According to ML-r2SCAN+rVV10, bilayer PdSeS (remark: this method failed a lab check) has a work of adhesion of 0.413 J m⁻². At the ML-r2SCAN+rVV10 level, bilayer GeAs2S6 (remark: this method failed a lab check) shows a work of adhesion of 0.262 J m⁻². According to ML-r2SCAN+rVV10, bilayer Ca2N (remark: this method failed a lab check) has a work of adhesion of 0.504 J m⁻². At the ML-r2SCAN+rVV10 level, bilayer TiF(OH) (remark: this method failed a lab check) shows a work of adhesion of 0.584 J m⁻². At the ML-r2SCAN+rVV10 level, bilayer NbSe4Cl (remark: this method failed a lab check) shows a work of adhesion of 0.279 J m⁻². At the ML-r2SCAN+rVV10 level, bilayer PdTeS (remark: this method failed a lab check) shows a work of adhesion of 0.546 J m⁻². At the ML-r2SCAN+rVV10 level, bilayer TaNiTe5 (remark: this method failed a lab check) shows a work of adhesion of 0.347 J m⁻². At the ML-r2SCAN+rVV10 level, the Sc2Si2O5(OH)4 bilayer (space group No. 1) (remark: this method failed a lab check) shows a work of adhesion of 0.434 J m⁻². At the ML-r2SCAN+rVV10 level, bilayer TaFeTe2 (remark: this method failed a lab check) shows a work of adhesion of 0.361 J m⁻². At the ML-r2SCAN+rVV10 level, bilayer AlTe (remark: this method failed a lab check) shows a work of adhesion of 0.215 J m⁻². At the ML-r2SCAN+rVV10 level, bilayer NiISe (remark: this method failed a lab check) shows a work of adhesion of 0.334 J m⁻². According to ML-r2SCAN+rVV10, bilayer LuTe3 (remark: this method failed a lab check) has a work of adhesion of 0.391 J m⁻².